Estimates, from a fitted model

# ML-estimated heat of formation [eV/atom]; ML-estimated average volume per atom [Å³]; ML-estimated Young's modulus [GPa]
DyTi$_{3}$ -0.02, 20.3, 98
Pd$_{4}$O -0.18, 13.42, 120
GeAl4Te7 -0.55, 31.4, 35.0
Cs$_{2}$AgNdI$_{6}$ -1.5, 43.9, 18.8
KRhF4 -2.3, 14.49, 64
Au$_{2}$F -0.41, 16.34, 40.6
PrZnNi (#189) -0.36, 19.45, 69
CaFe4O7 (C2/c) -2.0, 11.59, 147
CN$_{3}$O$_{2}$F$_{13}$ -1.0, 12.98, 12.1
Ba$_{3}$Mg$_{3}$PN$_{3}$ -0.9, 20.9, 81
Na$_{2}$Mo$_{2}$WO$_{10}$ -2.1, 13.37, 61
Mn$_{3}$C$_{0.4}$N$_{1.55}$ -0.36, 10.02, 239
CdCl -1.0, 25.8, 25.6
TlBrO3 (R3m) -0.34, 17.19, 34.9
Au2S3 0.00, 21.8, 37.0
Rb$_{4}$HgI$_{6}$ -1.3, 45.0, 13.0